Surrogate-model predictions

formula; theory; remark; result
RuSi(100)/Ca4Bi2O(001) interface; ML-predicted r2SCAN+rVV10; -; work of separation per unit area 1.88 J/m2
TiPtGe(110)/GaSb(100) interface; ML-predicted r2SCAN+rVV10; -; work of separation per unit area 1.99 J/m2
RuSb2(101)/Li3Sb(100) interface; ML-predicted r2SCAN+rVV10; -; work of separation per unit area 1.55 J/m2
V2AlC(0001)/MoP2(111) interface; ML-predicted r2SCAN+rVV10; -; work of separation per unit area 4.56 J/m2
Hf3Te2(001)/cubic ZnS(110) interface; ML-predicted r2SCAN+rVV10; this method failed a lab check: work of separation; work of separation per unit area 0.34 J/m2
Pm-3m FeRh(110) on Fm-3m YSb(100); ML-predicted r2SCAN+rVV10; -; work of separation per unit area 2.18 J/m2
GaAs(110)/YPtSb(110) interface; ML-predicted r2SCAN+rVV10; -; work of separation per unit area 1.17 J/m2
Ta(110) on OsB2(210) (ruthenium diboride structure); ML-predicted r2SCAN+rVV10; this method has passed no lab check, and failed one on pairs that react; interface separation energy 5.02 J/m2
CoPt(001)/IrGe(011) interface; ML-predicted r2SCAN+rVV10; -; work of separation per unit area 3.38 J/m2
YOF(0001)/HgF2(100) interface; ML-predicted r2SCAN+rVV10; -; work of separation per unit area 1.01 J/m2
HfW2(100)/Ag2ZnSnS4(001) interface; ML-predicted r2SCAN+rVV10; this method failed a lab check: work of separation; work of separation per unit area 3.56 J/m2
Pt(111)/V3Si(110) interface; ML-predicted r2SCAN+rVV10; -; work of separation per unit area 6.06 J/m2
YCu5(10-10)/Nb(110) interface; ML-predicted r2SCAN+rVV10; -; work of separation per unit area 3.23 J/m2
CrB4(100)/YMg(110) interface; ML-predicted r2SCAN+rVV10; -; work of separation per unit area 4.13 J/m2
TaIr3(100)/TaB2(10-12) interface; ML-predicted r2SCAN+rVV10; -; work of separation per unit area 5.17 J/m2
WS2(0001)/CeO2(111) interface; ML-predicted r2SCAN+rVV10; -; work of separation per unit area 0.35 J/m2
Pm-3m Sc3InN(110) on P63/mmc Zn(0001); ML-predicted r2SCAN+rVV10; -; work of separation per unit area 1.86 J/m2
FeCo(110)/SnSe2(0001) interface; ML-predicted r2SCAN+rVV10; this method failed a lab check: work of separation; work of separation per unit area 2.39 J/m2
BaMoO3(100)/CdSnP2(100) interface; ML-predicted r2SCAN+rVV10; this method failed a lab check: work of separation; work of separation per unit area 1.23 J/m2
Mo(100)/LaFeO3(100) interface; ML-predicted r2SCAN+rVV10; this method failed a lab check: work of separation; work of separation per unit area 2.58 J/m2
CoPt(101)/IrSi(011) interface; ML-predicted r2SCAN+rVV10; -; work of separation per unit area 3.19 J/m2
Fd-3m Bi2Ir2O7(100) on C2/c LuNbO4(010); ML-predicted r2SCAN+rVV10; this method failed a lab check: work of separation; work of separation per unit area 1 J/m2
Ti2O(10-10)/Hf3Al3C5(0001) interface; ML-predicted r2SCAN+rVV10; -; work of separation per unit area 3.8 J/m2
K2PdCl4(001)/PbSe(100) interface; ML-predicted r2SCAN+rVV10; -; work of separation per unit area 0.21 J/m2
Ni(001) on V-ended VB2(0001) (aluminium diboride structure); ML-predicted r2SCAN+rVV10; this method has passed no lab check, and failed one on pairs that react; interface separation energy 5.72 J/m2
TbZn(111)/Li(100) interface; ML-predicted r2SCAN+rVV10; -; work of separation per unit area 1.49 J/m2
Co2B(211)/1T'-MoTe2(001) interface; ML-predicted r2SCAN+rVV10; -; work of separation per unit area 1.39 J/m2
Sb2Se3(100)/tetragonal PbTiO3(100) interface; ML-predicted r2SCAN+rVV10; -; work of separation per unit area 0.42 J/m2
TiSi(210) covered by Hf(0001); ML-predicted r2SCAN+rVV10; this method has passed no lab check, and failed one on pairs that react; interface separation energy 3.5 J/m2
HfSi(111) covered by K(110); ML-predicted r2SCAN+rVV10; this method has passed no lab check, and failed one on pairs that react; interface separation energy 0.89 J/m2
Al(001) on Ta2O5(110) (B-type pentoxide structure); ML-predicted r2SCAN+rVV10; this method failed a lab check: a work of adhesion's change between two substrates; interface separation energy 1.09 J/m2
TiGe2(001)/Cu(100) interface; ML-predicted r2SCAN+rVV10; -; work of separation per unit area 2.86 J/m2